| Compound | Symmetry | System | Method | Remark | Result |
|---|---|---|---|---|---|
| Ag2BeGeS4 | Pc | (101) surface | ML-r²SCAN | - | E_surf 0.3 J/m2 |
| β-Ga2O3/β-AlGaO3 on β-Al1.25In0.25Ga0.5O3(−201) | - | - | an ML model of a dielectric-dependent hybrid with spin–orbit coupling | this method failed a lab check | valence band offset ΔE_v (positive if lower in the second layer) 0.2 eV |
| R-3m KHoS2(10-11) on Fm-3m MgSe(100), fit 2 | - | - | ML-r2SCAN+rVV10 | this method failed a lab check | work per unit area to separate the interface into two free surfaces 0.4 J/m2 |
| hexagonal MnSb(11-21) slab | #194 | - | ML-r²SCAN | - | WF 4.4 eV |
| trigonal Au7Pd4Pt | #164 | - | ML-r²SCAN | - | bulk modulus B_0 176 GPa |
| orthorhombic BMgNiO4 | #63 | - | ML-r2SCAN+U | - | modulus of rigidity (G) 90 GPa |
| cubic AgCd | #221 | cadmium–silver anti-site defect pair, charge: 0 | ML-r²SCAN | - | formation energy of a close antisite pair 0.3 eV |
| KAgCrCl6 | C2 | - | ML-r2SCAN+U | - | average electron effective mass 12 m₀ |
| GeVO(PO4) | Cm | - | ML-HSE | - | electronic dielectric constant 3.6 |
| tetragonal O6PdTe2 | #136 | - | ML-r2SCAN+U | - | heat of formation -0.8 eV per atom |
| trigonal AsHfLaO6 | #149 | - | an ML model of an optimally tuned hybrid with spin-orbit coupling | - | estimated electronic band gap 6.0 eV |
| Ca2MgN | R-3m | (02-21) surface | ML-r²SCAN | - | E_surf 0.6 J/m2 |
| cubic CaSb2Zr | #227 | - | ML-r²SCAN | - | heat of formation -1.0 eV per atom |
| Pb(001) on LiTaO3(10−10) (lithium niobate structure) | - | - | ML-r2SCAN+rVV10 with HSE06 band edges | - | Φ_Bn 1.1 eV |
| cubic FLaO(1 1 0) slab | #216 | from the bulk band edges | ML-HSE | - | IP 6.1 eV |
| tetragonal Ag16CsCu7P8S32 | #82 | - | ML-r2SCANh | - | estimated electronic band gap 2.3 eV |